| formula | space group | method | static dielectric constant |
|---|---|---|---|
| In3AsP3H3 | Cmc21 | ML-HSEsol | 10 |
| BaMg6V4O17 | R-3m | ML-DFT (r2SCAN) | 11 |
| SrPbZrO4 | P212121 | ML-DFT (r2SCAN) | 39 |
| HfZn4Sn3O12 | Imm2 | ML-PBE0 | 14 |